Estimated by a model fitted to DFT

R-3 SbI3(0001) on Fm-3m Mg2Si(111) was studied in surrogate r²SCAN+rVV10, where its work of separation equals 0.56 J/m². cubic Ir(100)/rock-salt LiF(100) was studied in surrogate r²SCAN+rVV10 (remark: this method failed a lab check: work of separation), where its work of separation equals 0.49 J/m².